(110)-oriented monoclinic LuMoO12P3 surface (space group P21/c, No. 14), from the bulk band edges by ML-hybrid DFT (HSE06) -> ionization potential 10.07 eV
(001)-oriented tetragonal FOY surface (space group P4/nmm, No. 129), from the bulk band edges by ML-hybrid DFT (HSE06) -> ionization potential 8.50 eV
(021)-oriented orthorhombic MnS4Sb2 surface (space group Cmc21, No. 36), from the bulk band edges by ML-hybrid DFT (HSE06) -> ionization potential 5.74 eV
Rb6GaSb3 (space group P21/m), (10-1) surface, from the bulk band edges by ML-hybrid DFT (HSE06) -> ionization potential 2.37 eV
(110)-oriented orthorhombic Fe3O3S2Sr2 surface (space group Pbam, No. 55), from the bulk band edges by ML-hybrid DFT (HSE06) -> ionization potential 4.72 eV
(0001)-oriented rhombohedral O12Sm6W surface (space group R-3, No. 148), from the bulk band edges by ML-hybrid DFT (HSE06) (remark: 4f levels left out) -> ionization potential 6.86 eV
InGaTiO5 (space group P21/c), (010) surface, from the bulk band edges by ML-hybrid DFT (HSE06) -> ionization potential 8.44 eV
Ba16Al2Si6O13 (space group P3121), (10-10) surface, from the bulk band edges by ML-hybrid DFT (HSE06) -> ionization potential 2.18 eV
(001)-oriented tetragonal Cu2GeMnSe4 surface (space group I-42m, No. 121), from the bulk band edges by ML-DFT (r2SCAN) -> ionization potential 4.91 eV
(121)-oriented orthorhombic BLuO3 surface (space group Imma, No. 74), from the bulk band edges by ML-DFT (r2SCAN) -> ionization potential 6.78 eV
Ra2NbO3N (space group Cmcm), (001) surface, from the bulk band edges by ML-DFT (r2SCAN) -> ionization potential 3.04 eV
GeAs2S5 (space group Pnna), (101) surface, from the bulk band edges by ML-hybrid DFT (HSE06) -> ionization potential 6.37 eV